# Approximate values from a learned model for possibly hypothetical materials (not first-principles results)

| Compound | Symmetry | Functional | Predicted slope of the minimum direct gap vs. ln(V/V$_{0}$) [eV] |
|---|---|---|---|
| tetragonal Nb$_{2}$Pt$_{2}$GaBi | I-42d, no. 122 | ML-r2SCAN | -0.46 |
| C8H12AsNaO10 | P-1 | ML-r²SCAN+rVV10 | 0.90 |
| laurionite-type Ba(OH)I | - | ML-r²SCAN+rVV10 | -2.66 |
| orthorhombic BeAl$_{4}$S$_{7}$ | Pmn2$_{1}$, no. 31 | ML-r²SCAN+rVV10 | 2.14 |
| triclinic C$_{10}$H$_{10}$Cl$_{8}$N$_{2}$Sn | P-1, no. 2 | ML-r²SCAN+rVV10 | 0.32 |
| trigonal Ni$_{2}$SnH$_{12}$N$_{4}$O$_{12}$ | P3m1, no. 156 | ML-r²SCAN+rVV10 | 2.18 |
| K2AgAlAs2 | No. 63 | ML-r²SCAN+rVV10 | -3.29 |
| Sc4Al5CuO13 | P21 | ML-r²SCAN+U | -0.54 |
| monoclinic Mg$_{3}$Cr$_{2}$O$_{8}$ | C2, no. 5 | ML-r²SCAN+U | 0.04 |
| monoclinic CdO$_{2}$ | C2/c, no. 15 | ML-r2SCAN | -2.86 |
| triclinic As$_{2}$PH$_{30}$C$_{36}$Cl$_{9}$ | P-1, no. 2 | ML-r²SCAN+rVV10 | 0.64 |
| NaCa3VO6 | R-3c | ML-r2SCAN | -0.78 |
| Sr2Mg2Sb3 | C2/m | ML-r²SCAN+rVV10 | 0.09 |
| CrBiTe3 | No. 62 | ML-r²SCAN+rVV10 | 1.03 |
| rhombohedral Na$_{2}$NbSbO$_{6}$ | R3, no. 146 | ML-r²SCAN+U | -2.36 |
| monoclinic Zn$_{2}$CrCaN$_{4}$ | P2/m, no. 10 | ML-r2SCAN | -0.28 |